Note: every value here is a machine-learned estimate of the named method's result; none was calculated or measured. Some random noise has been added.

We consider a Re–Sb defect pair (ReAl–SbAs) in zinc-blende aluminium arsenide (F-43m, #216), for which the ML-hybrid DFT (HSE06) binding energy E_b for neutral defects (energy released on pairing) is 0.7 eV.
The pair binding energy (> 0 is attractive) for neutral defects that ML-hybrid DFT (HSE06) assigns to Mg on Ge's site next to Ni on Ge's site in diamond-cubic Ge (Fd-3m) is 0.9 eV.
According to ML-hybrid DFT (HSE06), the binding energy Eb (positive = bound) for neutral defects for Si on the O site complexed with Cu on the Hf site in o-hafnium(IV) oxide (#29) equals 6.3 eV.
At the ML-hybrid DFT (HSE06) level, the E_bind for neutral pair from neutral constituents (positive if bound) for Cl on N's site next to Pd on B's site in h-BN (P63/mmc) is about 5.8 eV.
The table lists the ML-DFT (r2SCAN) work of separation for Zn(0001) deposited over chlorine at 0.29 monolayer coverage on CrB-structured NbB(111) (remark: not checked against measurements) as 0.4 J/m2.
Applied to a sodium–nickel defect pair (Na_{Ti}–Ni_{Ti}) in anatase titanium(IV) oxide (I41/amd), ML-hybrid DFT (HSE06) gives the binding energy Eb for neutral defects (energy cost of separating the pair) as about 0.1 eV.
Modelling Mo(110)/ZrO2(001) (tetragonal zirconia type) with 1.1e15 oxygen atoms per square centimetre between film and substrate (remark: not checked against measurements) with ML-DFT (r2SCAN), one finds that the relaxed work of separation (cost per unit area of detaching the film, with the impurity on the more favourable face) is 0.3 J/m2.
For the Cd(0001)/HfO2(110) (polar orthorhombic hafnia type) boundary decorated with a sheet density of 6.2e14 silicon atoms per cm² (remark: not checked against measurements), the relaxed work of separation at the ML-DFT (r2SCAN) level of theory is 0.6 J/m2.
Property: binding energy (positive if they attract) (between neutral defects); system: W on a lattice site adjacent to B on a lattice site (W_Ge–B_Ge) in diamond-cubic germanium; ML-hybrid DFT (HSE06) value: about 0.5 eV.
Q: What is the ML-hybrid DFT (HSE06) Eb for neutral defects (positive if bound) for Ag(Ge)-Bi(Si) in zinc blende GeSi (atomically ordered alloy)? A: about 1.5 eV.
Modelling Cl on O's site next to vanadium on Sc's site in cubic Sc2O3 (Ia-3) with ML-hybrid DFT (HSE06), one finds that the association energy (energy released on pairing) for neutral defects is 0.17 eV.
Estimated relaxed separation work (lower of the values for leaving the impurity on the film or on the substrate) for the Bi(0001)-on-fluorite-structured NiSi2(110) interface carrying 1.29 ML of hydrogen (remark: this method has passed no lab check, and failed one on pairs that react) (ML-r²SCAN+rVV10): 0.5 J/m2.
What does ML-DFT (r2SCAN) give for the segregation energy (dopant energy at the best interface site minus that inside the semiconductor) of one nitrogen atom in an interstitial position located at the Ge(110)/La boundary (remark: an idealized interface)? -2.8 eV.
Using ML-DFT (r2SCAN), we find that the solute segregation energy (energy with the dopant at its preferred interface site less that with it in the semiconductor) for interstitial silver placed at the Cr3Si-on-SiGe(110) interface (remark: an idealized interface) is about -2.4 eV.
Result for an extra palladium atom between lattice sites in the interfacial region of VRh3 (relaxed from COD 1523066)/Ge(001) (remark: an idealized interface), ML-DFT (r2SCAN) level, minimum segregation energy (interface minus semiconductor interior, at the most favourable site): about -1.67 eV.
In ML-DFT (r2SCAN), the interfacial work of separation associated with Re(0001) on wurtzite-structured ZnO(10-10) with nitrogen at 12.9 atoms per nm² between them (remark: not checked against measurements) is 0.57 J/m2.
For a system consisting of an Au_Ge-Fe_Ge pair in zincblende SiGe (F-43m, ordered arrangement of the alloy atoms), the ML-hybrid DFT (HSE06) pair binding energy for neutral pair from neutral constituents (positive = bound) is 0.5 eV.
This section concerns TiAl(101) on Hf-ended orthorhombic perovskite-structured SrHfO3(010) with hydrogen at a dose of 1.1e15 cm^-2 between them (remark: not checked against measurements), whose relaxed work of separation (impurity left on the energetically preferred surface) in ML-DFT (r2SCAN) is 0.7 J/m2.
